Estimates, from a fitted model

The ML-estimated band gap of Sb2GeTe3 is usually quoted as 0.24 eV.
fwiw the ML-estimated room-temperature thermal conductivity of AgSe2Y is 0.0128 W/(cm K)